compound, symmetry, case, theory, remark, result
Cu2Ni2Al, Immm, -, ML-r²SCAN, -, E 160 GPa
K6Si2O7, P2_1/c, "Sb at the O position (Sb(O)), in the growth that favours it most", ML-r²SCAN with HSE06 band edges, further charges may be stable, "defect formation energy ΔH_D,q (q = -1, E_F = E_V) 6.0 eV"